| Crystal | Symmetry | Case | Theory | Result |
|---|---|---|---|---|
| Au | - | dilute solid solution of tungsten | ML-r²SCAN | heat of solution from its element 2.4 eV |
| Cd₃Ru₂WY₆ | #123 | - | ML-r2SCAN+rVV10 | estimated band gap 0.0 eV |